# Approximate values from a learned model for materials that may not exist

compound  symmetry  case  functional  E_f [eV]
monoclinic Al4O8Ti  C2/m  neutral O vacancy defect (VO), O-rich  ML-HSE06  5.77
orthorhombic La4O3Se3  Pmc2_1  neutral La vacancy defect (VLa), La-rich  ML-r2SCAN+rVV10  9.68
RhS2O6  P42/mnm  neutral O vacancy, O-rich  ML-r2SCAN  2.21
trigonal Al7Ga3Mo2  P321  neutral Ga vacancy defect (VGa), Ga-rich  ML-r2SCAN  1.34
monoclinic Ba2H4In  P2_1/c  neutral Ba vacancy defect (VBa), Ba-rich  ML-r2SCAN+rVV10  2.76
tetragonal BaGe2P2  P4_2mc  neutral P vacancy defect (VP), P-rich  ML-r2SCAN+rVV10  1.85
monoclinic Co5Pt  C2/m  neutral Pt vacancy defect (VPt), Pt-rich  ML-r2SCAN  2.32
AgRaGaO3  Cm  neutral Ag vacancy, Ag-rich  ML-r2SCAN  0.83
monoclinic MgO2Pd  C2/m  neutral O vacancy defect (VO), O-rich  ML-r2SCAN  3.44
rhombohedral Al6AuMn7  R-3m  neutral Mn vacancy defect (VMn), Mn-rich  ML-r2SCAN  0.65
rhombohedral AlSiTe3  R-3  neutral Si vacancy defect (VSi), Si-rich  ML-r2SCAN+rVV10  1.80
monoclinic Ag2Ba3HfSe6  Cm  neutral Ag vacancy defect (VAg), Ag-rich  ML-r2SCAN  0.51
Tl2GaS  Cmcm  neutral Ga vacancy, Ga-rich  ML-r2SCAN  0.65
monoclinic Al4CdO7  C2/c  neutral O vacancy defect (VO), O-rich  ML-r2SCAN  5.63
orthorhombic CuGa2Rh  Cmme  neutral Rh vacancy defect (VRh), Rh-rich  ML-r2SCAN  1.95
tetragonal Cd2CuGaTe4  I-4  neutral Te vacancy defect (VTe), Te-rich  ML-r2SCAN  2.59